Predictions of a model fitted to DFT for known or invented materials

ML-r²SCAN with HSE06's shift run on amorphous Ta0.43Si0.41Y0.16Ox (remark: a learned potential made the glass; this method failed a lab check) finished: estimated Tauc gap = 5.11 eV
ML-r²SCAN with HSE06's shift run on amorphous Hf64Si27Zr9 oxynitride with 50% N (remark: a learned potential made the glass; this method failed a lab check) finished: estimated Tauc gap = 3.48 eV
ML-r²SCAN with HSE06's shift run on amorphous Ge46Se29Te15S10 (remark: a learned potential made the glass; this method failed a lab check) finished: estimated Tauc gap = 0.75 eV
ML-r²SCAN with HSE06's shift run on amorphous Hf0.5Al0.41Ti0.09Ox (remark: a learned potential made the glass; this method failed a lab check) finished: estimated Tauc gap = 4.34 eV
ML-r²SCAN with HSE06's shift run on amorphous Si77Hf23 oxynitride with 70% N (remark: a learned potential made the glass; this method failed a lab check) finished: estimated Tauc gap = 3.91 eV
ML-r²SCAN with HSE06's shift run on amorphous Se0.67Te0.23Ga0.1 (remark: a learned potential made the glass; this method failed a lab check) finished: estimated Tauc gap = 0.93 eV
ML-r²SCAN with HSE06's shift run on amorphous Ta0.5Ti0.41Bi0.09Ox (remark: a learned potential made the glass; this method failed a lab check) finished: estimated Tauc gap = 4.16 eV
ML-r²SCAN with HSE06's shift run on amorphous Hf0.55Lu0.29Mg0.16Ox (remark: a learned potential made the glass; this method failed a lab check) finished: estimated Tauc gap = 5.50 eV
ML-r²SCAN with HSE06's shift run on amorphous Zr0.47La0.29Al0.24Ox (remark: a learned potential made the glass; this method failed a lab check) finished: estimated Tauc gap = 5.34 eV
ML-r²SCAN with HSE06's shift run on amorphous Nb0.91Si0.09Ox (remark: a learned potential made the glass; this method failed a lab check) finished: estimated Tauc gap = 4.19 eV
ML-r²SCAN with HSE06's shift run on amorphous Si0.64Nb0.32B0.04Ox (remark: a learned potential made the glass; this method failed a lab check) finished: estimated Tauc gap = 4.79 eV
ML-r²SCAN with HSE06's shift run on amorphous In0.84Nb0.16Ox (remark: a learned potential made the glass; this method failed a lab check) finished: estimated Tauc gap = 2.82 eV
ML-r²SCAN with HSE06's shift run on amorphous Al45Ta31Pb24 oxide (remark: a learned potential made the glass; this method failed a lab check) finished: estimated Tauc gap = 4.35 eV
ML-r²SCAN with HSE06's shift run on amorphous Hf52La48 oxynitride with 15% N (remark: a learned potential made the glass; this method failed a lab check) finished: estimated Tauc gap = 3.92 eV
ML-r²SCAN with HSE06's shift run on amorphous S0.46Sb0.37Ge0.17 (remark: a learned potential made the glass; this method failed a lab check) finished: estimated Tauc gap = 0.85 eV
ML-r²SCAN with HSE06's shift run on amorphous Si0.85Al0.15Ox (remark: a learned potential made the glass; this method failed a lab check) finished: estimated Tauc gap = 7.19 eV
ML-r²SCAN with HSE06's shift run on amorphous Te0.74As0.26 (remark: a learned potential made the glass; this method failed a lab check) finished: estimated Tauc gap = 0.62 eV
ML-r²SCAN with HSE06's shift run on amorphous Si57B23Al20 oxide (remark: a learned potential made the glass; this method failed a lab check) finished: estimated Tauc gap = 7.24 eV
ML-r²SCAN with HSE06's shift run on amorphous Si80Al10B7Ca3 oxynitride with 85% N (remark: a learned potential made the glass; this method failed a lab check) finished: estimated Tauc gap = 4.60 eV
ML-r²SCAN with HSE06's shift run on amorphous Hf76Lu24 oxide (remark: a learned potential made the glass; this method failed a lab check) finished: estimated Tauc gap = 5.49 eV
ML-r²SCAN with HSE06's shift run on amorphous B38Si37Hf16Sr9 oxide (remark: a learned potential made the glass; this method failed a lab check) finished: estimated Tauc gap = 6.50 eV
ML-r²SCAN with HSE06's shift run on amorphous silicon aluminum hafnium oxynitride (Si0.39Al0.35Hf0.26O0.73N0.73) (remark: a learned potential made the glass; this method failed a lab check) finished: estimated Tauc gap = 4.12 eV
ML-r²SCAN with HSE06's shift run on amorphous Ga88In12 oxide (remark: a learned potential made the glass; this method failed a lab check) finished: estimated Tauc gap = 3.07 eV
ML-r²SCAN with HSE06's shift run on amorphous Ta91Si9 oxynitride with 42% N (remark: a learned potential made the glass; this method failed a lab check) finished: estimated Tauc gap = 3.32 eV